Machine-learning estimates for known or invented materials.

Task: estimate the ML-r2SCAN+rVV10 result for monoclinic Li₂ThSe₃(131) [C2/m, monoclinic].
Answer: ionization potential 5.5 eV

Q: What does ML-r2SCAN+rVV10 give for a film of Pd(001) on Ca-ended CaTiO₃(010) (remark: this method failed a lab check)?
A: The work of separation is 1.2 J/m².

Task: estimate the ML-DFT (r2SCAN) result for triclinic Hf₆Mg₃Ga₂₈Fe₃(100) [P1̄, triclinic].
Answer: vacuum work function 4.2 eV

Q: What does ML-DFT (r2SCAN) give for rhombohedral Li₂Al₄V₈Zn₂O₂₃ [R3̄m, rhombohedral]?
A: The total (electronic + ionic) dielectric constant is 16.

Task: estimate the ML-hybrid DFT (HSE06) result for monoclinic La₆Al₁₁NbO₂₈ [C2, monoclinic].
Answer: electronic dielectric constant 3.2

Q: What does ML-DFT (r2SCAN) give for monoclinic Nb₂RuS₆ [P2₁/c, monoclinic]?
A: The ε∞ (r2SCAN) is 14.

Task: estimate the ML-DFT (r2SCAN) result for orthorhombic HfTa₂C₃ [Immm, orthorhombic].
Answer: electron-phonon resistivity at 300 K 18 μΩ-cm

Q: What does ML-DFT (r2SCAN) give for the (110) surface of Rb9PuNp6Tl2O27 [P1]?
A: The ionization potential is 4.3 eV.

Q: What does ML-r2SCAN, from the Fermi surface give for cubic MgIn₅S₈ [F4̄3m, cubic]?
A: The ⟨ωp⟩ is 2.8 eV.

Task: estimate the ML-DFT (r2SCAN) result for tetragonal SrGaCoC₂ [I4̄m2, tetragonal].
Answer: shear modulus G 64 GPa

Task: estimate the ML-r2SCAN+rVV10 result for tetragonal InTeCl [P4/nmm, tetragonal].
Answer: bulk modulus 21 GPa

Q: What does ML-DFT (r2SCAN) give for triclinic Ga₃HO₅ [P1̄, triclinic]?
A: The bulk modulus is 174 GPa.

Task: estimate the ML-hybrid DFT (HSE06) result for trigonal MgCaO₂ [P3m1, trigonal] (remark: without LO-TO splitting).
Answer: maximum zone-center phonon frequency (no LO-TO splitting) 579 cm^-1

Task: estimate the ML-DFT (r2SCAN) result for La2CoGa2 [P2/m].
Answer: shear modulus G 23 GPa

Task: estimate the ML-DFT (r2SCAN) result for cubic MgY₃N(221) [Pm3̄m, cubic].
Answer: vacuum work function 3.1 eV

Q: What does ML-hybrid DFT (HSE06) give for RbPrCaH4F2 [I4mm] (remark: 4f levels left out)?
A: The predicted Eg is 2.7 eV.